Properties predicted by machine learning for real and hypothetical materials.

Calculations on the (001) Ba₂YPd₃Sb₄ surface (space group P-4m2) with ML-RPBE yield a RPBE adsorption energy of N of 0.94 eV. Calculations on amorphous As53Sb3Se44 with ML-r2SCAN+D3 (remark: a learned potential made the glass) yield a predicted band gap (tail states excluded) of 1.54 eV. With ML-r2SCAN with HSE06's shift, we obtain for Si₀.₅₆B₀.₂₅Hf₀.₁₉Ox glass (remark: a learned potential made the glass; this method failed a lab check) a predicted optical gap E_opt from Tauc extrapolation of 6.46 eV. With ML-DFT (r2SCAN), we obtain for Sr₂RhAuC (space group P4/mmm) a plasma frequency ωp of 4.44 eV. Calculations on Sr2P5Pb3F35 (space group P-1) with ML-r2SCAN0 yield a static k value of 8.8. With ML-r2SCAN+rVV10, we obtain for Cs3In2Br9 (space group P63/mmc) a hole effective mass mh* of 2.46 m_e. Calculations on a Pt(111) (Fm-3m)/CdCN₂(01-12) (R-3m) stack with ML-r2SCAN+rVV10 with HSE06 band edges (remark: this method failed a lab check) yield an n-SBH of 2.44 eV. With ML-DFT (r2SCAN), we obtain for Rb3MgH5 (space group I4/mcm) an electronic part of the relative permittivity (εel) of 2.70.